Surrogate-model predictions

* Im-3m Na(100) on Im-3m Cr(110): surrogate r2SCAN+rVV10 separation work 1.3 J/m^2
* HoHg (110)/cubic LaAlO3 (110): surrogate r2SCAN+rVV10 (remark: this method failed a lab check: work of separation) separation work 2.12 J/m^2
* Hf2Si (101)/NiSi3P4 (100): surrogate r2SCAN+rVV10 (remark: this method failed a lab check: work of separation) separation work 3.31 J/m^2
* BaAg5 (0001)/BaZnOS (110): surrogate r2SCAN+rVV10 (remark: this method failed a lab check: work of separation) separation work 1.32 J/m^2